Surrogate-model predictions for known or invented materials.

* Hf(0001)/TeO$_3$(12-32) interface: ML-r2SCAN+rVV10 with HSE06 band edges (remark: this method failed a lab check) n-type Schottky barrier -0.22 eV
* LaRh$_2$(111)/NbFeSb(100) interface: ML-r2SCAN+rVV10 with HSE06 band edges (remark: this method failed a lab check) n-type Schottky barrier 0.53 eV
* Ti$_3$SiC$_2$(0001)/KZnF$_3$(110) interface: ML-r2SCAN+rVV10 with HSE06 band edges (remark: this method failed a lab check) n-type Schottky barrier 1.46 eV
* Zr$_5$Te$_4$(110)/LaP(100) interface: ML-r2SCAN+rVV10 with HSE06 band edges (remark: this method failed a lab check) n-type Schottky barrier -0.39 eV
* WTe$_2$(001)/KMgF$_3$(110) interface, lattice match 3: ML-r2SCAN+rVV10 with HSE06 band edges (remark: this method failed a lab check) n-type Schottky barrier 3.77 eV
* YGe$_3$(010)/CaZrO$_3$(010) interface: ML-r2SCAN+rVV10 with HSE06 band edges (remark: this method failed a lab check) n-type Schottky barrier 0.85 eV
* TiSi$_2$(010) (Cmcm)/RbI(100) interface: ML-r2SCAN+rVV10 with HSE06 band edges (remark: this method failed a lab check) n-type Schottky barrier 1.12 eV
* YGa$_2$(0001)/Ca$_3$WO$_6$(010) interface: ML-r2SCAN+rVV10 with HSE06 band edges (remark: this method failed a lab check) n-type Schottky barrier 0.22 eV